Rough figures, taken from calculations and perturbed at random

formula	symmetry	case	functional	remark	result
HfZrO4	Pc	N on O's site next to Ti on Hf's site, an ordered alloy	approximate hybrid DFT (HSE06)	-	ε(1−/2−) − Ev 4.43 eV
cubic diamond (carbon)	-	Si_{C}-P_{C} associate	approximate hybrid DFT (HSE06)	-	ε(1+/1−) − Ev 4.99 eV
monoclinic hafnium oxide	#14	O_{i}-Nb_{Hf} associate	approximate hybrid DFT (HSE06)	-	ε(1−/2−) − Ev 4.61 eV
gallium nitride	-	V_{Ga}-B_{Ga} associate	approximate hybrid DFT (HSE06)	B_Ga–v_Ga can rearrange into a lower defect	ε(0/1−) − Ev 1.51 eV